Nd5Zr15Sc4Zn8 intermetallic (Pmna)
functional: ML-r2SCAN
transverse speed of sound: 2.5 km/s